Predictions of a model fitted to DFT for known or invented materials (not first-principles results):

Calculations on the (01-15) surface of rhombohedral BaIr$_2$O$_5$ (R-3m, rhombohedral) with ML-r²SCAN+rVV10 yield a work function of 4.6 eV.

Calculations on the anti-K2NiF4-type Ca$_4$Bi$_2$O (001)/silica (100) (P4$_1$2$_1$2) interface with ML-r²SCAN+rVV10 (remark: this method failed a lab check) yield an ideal work of separation of 2.0 J/m^2.